Calculated results with some random noise added

With approximate HSE06, we obtain for Sc on Hf's site next to Si on Hf's site in baddeleyite-type HfO2 (remark: the host may rearrange around Sc_Hf(+1)) a binding energy (positive if they attract) (Sc_Hf(+1) + Si_Hf(+1) → Sc_Hf–Si_Hf(+2)) of 0.62 eV.
Calculations on interstitial H directly beside substitutional N on the O site in α-Al2O3 with approximate HSE06 (remark: N_O–H_i(+4) may not be converged; the host may rearrange around N_O–H_i(+4)) yield a complex binding energy, N_O(+3) + H_i(+1) → N_O–H_i(+4) of -1.14 eV.
Calculations on N at a Te site paired with a vacant Te site in ZnTe (F-43m) with approximate HSE06 (remark: the host may rearrange around N_Te–v_Te(-1); N_Te–v_Te can rearrange into a lower defect; v_Te can rearrange into a lower defect) yield an energy gain upon N_Te(-1) + v_Te(0) → N_Te–v_Te(-1) of 0.01 eV.
With approximate HSE06, we obtain for a complex of silicon substituting for hafnium and a hydrogen interstitial in Hf0.5Zr0.5O2 in hafnia's polar orthorhombic form, with Hf and Zr in alternate (001) planes a binding energy of the +1 complex of 1.08 eV.
Calculations on Ag in interstitial configuration [+1] in ZrO2 (monoclinic) with approximate r2SCAN yield a kinetic barrier to long-range diffusion (in all three dimensions) of 2.63 eV.
Calculations on substitutional Se on the S sublattice next to interstitial H in bulk 2H-MoS2 with approximate HSE06 yield a binding energy (positive if they attract) (Se_S(0) + H_i(0) → Se_S–H_i(0)) of 0.22 eV.
Calculations on a vacancy on the O site beside Hf on the Al site in rhombohedral LaAlO3 (R-3c) with approximate HSE06 yield a binding energy (positive if they attract) (Hf_Al(+1) + v_O(0) → Hf_Al–v_O(+1)) of 0.32 eV.
Calculations on the Ta_Sn-V_Sn pair in rutile SnO2 with approximate HSE06 (remark: Ta_Sn–v_Sn(+1) can rearrange into a lower defect; the host may rearrange around Ta_Sn–v_Sn(+1); Ta_Sn–v_Sn can rearrange into a lower defect; v_Sn(0) can rearrange into a lower defect; the host may rearrange around v_Sn(0); v_Sn can rearrange into a lower defect) yield a defect-pair binding energy for Ta_Sn(+1) + v_Sn(0) → Ta_Sn–v_Sn(+1) of 1.36 eV.
With approximate HSE, we obtain for vanadium migration by the interstitial mechanism in SiC (F-43m) (3C, charge 0, unpaired electrons: 5) (remark: In r2SCAN, at the highest saddle, a mostly filled level lies 0.13 eV above the host's conduction edge, so with that method's gap the defect may not hold this charge there; If the spin changes on the way, to 3 unpaired electrons, the barrier in r2SCAN could be as low as 2.88 eV; If the spin changes on the way, to 3 unpaired electrons, the barrier in HSE06 could be as low as 2.90 eV; If the spin changes on the way, to 1 unpaired electrons, the barrier in r2SCAN in the smaller cell could be as low as 3.09 eV) a 3D migration energy barrier Em of 3.44 eV.
Calculations on diffusing Br interstitials carrying total charge +1 in MgO (Fm-3m) (rock-salt) with approximate r2SCAN (remark: The lowest form's or the saddle's largest moves, in the smaller cell and then in HSE06, add up to over 0.8 Å, so HSE06's value is less sure) yield a rate-limiting migration barrier (in all three dimensions) of 2.71 eV.
With approximate HSE06, we obtain for substitutional N on the O site as a nearest neighbour of a single Hf atom replacing Y in bixbyite Y2O3 a position of the +1/0 level above the VBM of 1.75 eV.
With approximate HSE06, we obtain for a complex of zinc at an indium site and a vacancy on the indium site in zinc-blende InP (F-43m) (remark: Zn_In–v_In(0) can rearrange into a lower defect; the host may rearrange around Zn_In–v_In(0); Zn_In–v_In can rearrange into a lower defect; v_In(0) can rearrange into a lower defect; the host may rearrange around v_In(0); v_In can rearrange into a lower defect) a charge-neutral pair binding energy of 2.39 eV.
With approximate HSE06, we obtain for the Mg_In-Zn_In pair in bixbyite In2O3 a transition level above valence band (0/-2) of 1.53 eV.
Calculations on the +2 state of interstitial Zr atoms in HfSiO4 (zircon-type) with approximate r2SCAN yield a long-range migration barrier (along [0 0 1]) of 0.44 eV.
With approximate r2SCAN, we obtain for P migration by the vacancy mechanism in GaAs (F-43m) (zinc-blende, on As's site, paired with a vacancy of As, charge +1) a migration barrier (in all three dimensions) of 2.42 eV.
With approximate HSE06, we obtain for the Cl_S-V_S complex in bulk 2H-WS2 a binding energy for E_F pinned at the conduction band's bottom of 0.65 eV.